Machine-learning estimates, not calculations

With estimated r2SCAN, we obtain for interstitial Lu diffusion in ZnO [P63mc] (wurtzite, charge +1) a migration barrier of 1.02 eV.